# Properties predicted by machine learning for known or invented materials

* Al3NaS5 (C2/c, No. 15): ML-r2SCAN+rVV10 (remark: without LO-TO splitting) highest Γ-point phonon frequency 541 cm⁻¹
* BeHgO2 (P42/mmc, No. 131): ML-r2SCAN+rVV10 (remark: without LO-TO splitting) highest Γ-point phonon frequency 822 cm⁻¹